Formula, Symmetry, System, Functional, Remark, Result
Na3VSi4O11·H2O, "P-1, No. 2", -, ML-r²SCAN+U, -, average electron effective mass 26.6 m_0
LaGaO3 (120) covered by Au (111), -, -, ML-r²SCAN+rVV10, this method failed a lab check, W_sep 0.81 J/m^2
R-3m PtCoO2(0001) on C2/c LuNbO4(22-1), -, -, ML-r²SCAN+rVV10, this method failed a lab check, W_sep 2.69 J/m^2
CsLiZnPo2, "I-4m2, No. 119", -, ML-r²SCAN+rVV10, -, effective mass of holes 0.65 m_0
Sc2MnB6, "P6/mmm, No. 191", -, ML-r²SCAN, -, bulk resistivity at room temperature 18.4 micro-ohm cm
Ba0.5Sr0.5TiO3/CaHfO3 on LaScO3(001), -, -, an ML model of a dielectric-dependent hybrid + spin-orbit coupling, this method failed a lab check, conduction band offset E_c(second layer) − E_c(first layer) 2.65 eV
"hexagonal Si3N4 (10-10) covered by monoclinic TaTe2 (20-1), lattice match 2", -, -, ML-r²SCAN+rVV10 with HSE06 band edges, this method failed a lab check, Schottky barrier height for electrons 4.24 eV
thallium monosulfide, "I4/mcm, No. 140", -, ML-r²SCAN and r²SCAN+rVV10, -, ε_∞ 8.6
La5Sc4Ga4, "I4/m, No. 87", -, ML-LDA, -, estimated bandgap 0.00 eV
ordered Ba3Zn2Te2.5Se7.5, "R3m, No. 160", -, ML-r²SCAN+rVV10, -, formation enthalpy -1.20 eV atom⁻¹
LaZn2Ga4, "Cmmm, No. 65", -, "ML-r²SCAN, from the Fermi surface", -, mean plasma energy ħω_p 6.10 eV
Mg-ended KMgF3 (001) covered by Sr (111), -, -, ML-r²SCAN+rVV10, this method failed a lab check, W_sep 0.50 J/m^2
Ga2C, "P-1, No. 2", -, ML-r²SCAN, -, modulus of rigidity (G) 53 GPa
InSb2S3, "P-3m1, No. 164", -, ML-r²SCAN, -, modulus of rigidity (G) 11.6 GPa
Fe4Ni3, P6/mmm, -, ML-r²SCAN, -, plasma frequency 5.89 eV
AgCu7In8Te16, "I-4, No. 82", "neutral V_Te, tellurium-rich environment", ML-r²SCAN+rVV10, -, defect formation enthalpy ΔH_f 2.19 eV
CdPdO2, "P4_2/mmc, No. 131", -, ML-r²SCAN, -, modulus of rigidity (G) 20.0 GPa
Sc6Au7Ga16, "Fm-3m, No. 225", "neutral V_Ga, gallium-rich environment", ML-r²SCAN, -, defect formation enthalpy ΔH_f 0.04 eV
MgSrO2, "I4_1/amd, No. 141", (112)-oriented surface, ML-r²SCAN, -, ionization energy 3.63 eV
HfHgB, "P-3m1, No. 164", (01-11)-oriented surface, ML-r²SCAN, -, r2SCAN E_ad(CO) -1.72 eV
Ra3Sc4PbCO12, "Cm, No. 8", -, ML-r²SCAN, -, bulk elastic modulus 112 GPa
"Fm-3m TiC(100) on Cmce Ba5Sb4(201), fit 3", -, -, ML-r²SCAN+rVV10 with HSE06 band edges, this method failed a lab check, Schottky barrier height for electrons 0.41 eV
H16C27N2O7, "P4mm, No. 99", -, ML-r²SCAN+rVV10, -, modulus of rigidity (G) 7.1 GPa
"cubic MgAl2O4 (110) covered by tetragonal VNi3 (001), lattice match 3", -, -, ML-r²SCAN+rVV10 with HSE06 band edges, this method failed a lab check, Schottky barrier height for electrons 3.03 eV
Au (100)/PtTe2 monolayer junction, -, -, ML-r²SCAN+rVV10 with HSE06 band edges, this method failed a lab check, Schottky barrier height for electrons 0.79 eV
AlRuTeO6, "P312, No. 149", -, ML-r²SCAN, -, effective mass of holes 3.7 m_0
aluminium metaborate, "P6_3/m, No. 176", -, ML-r²SCAN, without LO-TO splitting, highest Γ-point phonon frequency 1538 cm^-1
AgRhS2, "I-43m, No. 217", -, ML-r²SCAN, -, average electron effective mass 0.41 m_0
LiBa2AgSb2, "P2_1, No. 4", -, ML-r²SCAN+rVV10, -, average electron effective mass 0.57 m_0
Pd3AgAu4, "I4/mmm, No. 139", -, ML-r²SCAN, -, estimated bandgap 0.00 eV
Ba3InCl3F6, P63/m, -, ML-r²SCAN, without LO-TO splitting, highest Γ-point phonon frequency 445 cm^-1
NaMg2GaTe4, "Pmn2_1, No. 31", -, ML-r²SCAN+rVV10, -, effective mass of holes 1.02 m_0